Neural-network predictions for possibly hypothetical materials (not first-principles results):

Ru$_{3}$Ti on top of HfO$_{2}$ by ML-r²SCAN (remark: a learned potential made the glass) -> unrelaxed W$_{ad}$ 2.72 J/m²
C$_{6}$H$_{15}$OTi (#159) by ML-r2SCAN+rVV10 -> E$_{form}$ -0.32 eV per atom
InSbS$_{4}$ (#74), arsenic on the sulfur site, at the chemical potential limit most favorable to the defect by ML-r2SCAN with HSE06 band edges (remark: further charges may be stable) -> formation energy ΔE$_{f}$ with the Fermi level at the center of the bandgap 1.26 eV
IrSbSe (P213), F on Se's site, in the growth that favours it most by ML-r2SCAN with HSE06 band edges (remark: further charges may be stable) -> formation energy ΔE$_{f}$ with the Fermi level at the center of the bandgap 1.88 eV